Estimates for ideal, clean interfaces

Task: estimate the estimated r2SCAN+rVV10 result for BaPd(010) on top of Nb5Te4(110).
Answer: interfacial work of separation 0.81 J/m^2